Surrogate-model predictions

ML-r²SCAN+rVV10 run on Cd (0001)/MoSi-terminated A15-type Mo3Si (001) interface (remark: this method has passed no lab check, and failed one on pairs that react) finished: interfacial cleavage energy = 1.81 J/m2
ML-r²SCAN+rVV10 run on Pnma NiSi(011) on Pm-3m ErMg(100) finished: work of separation (WoS) = 3.56 J/m2
ML-r²SCAN+rVV10 run on sulvanite-type Cu3VSe4 (110) grown on cubic GaSb (110) finished: work of separation (WoS) = 0.63 J/m2
ML-r²SCAN+rVV10 run on orthorhombic KO (010) grown on cubic NaCl (110) finished: work of separation (WoS) = 0.37 J/m2
ML-r²SCAN+rVV10 run on cubic Laves phase LuIr2 (100) grown on MgCu2-type YPt2 (110) finished: work of separation (WoS) = 3.5 J/m2
ML-r²SCAN+rVV10 run on P6/mmm LaGa2(0001) on P63/m Si3N4(10-10) (remark: this method failed a lab check: work of separation) finished: work of separation (WoS) = 2.96 J/m2
ML-r²SCAN+rVV10 run on cubic V3Sb (110) grown on L12 ThRh3 (100) finished: work of separation (WoS) = 6.13 J/m2
ML-r²SCAN+rVV10 run on cubic LaRh2 (110) grown on half-Heusler ZrCoBi (110) (remark: this method failed a lab check: work of separation) finished: work of separation (WoS) = 2.75 J/m2